formula  functional  Gibbs free energy of grain boundary segregation [eV]
palladium containing dissolved arsenic at 400 kelvin  ML-r2SCAN  -0.71
copper containing dissolved gallium at 450 kelvin  ML-r2SCAN  -0.23